Estimated by a model fitted to DFT

estimated r²SCAN+rVV10 gives Ta3AlC2 (0001) deposited on gold (111) a separation work of 4 J/m².
estimated r²SCAN+rVV10 predicts that Pnnm NiSb2(010) on Pnma BaCu2S2(100) (remark: this method failed a lab check: work of separation) has a separation work of 1.4 J/m².